Surrogate-model predictions

{"formula": "Cmcm YSi(111) on Fm-3m CeO2(111)", "xc": "surrogate r²SCAN+rVV10", "remark": "this method failed a lab check: work of separation", "work of separation [J m⁻²]": 2}